Estimated by a model fitted to DFT

crystal; theory; work of separation [J/m^2]
YB2(10-10) on top of Ti2AlN(0001); estimated r²SCAN+rVV10; 5.84
Pm-3m TiIr3(100) on Pm-3m HfRu(100); estimated r²SCAN+rVV10; 5.96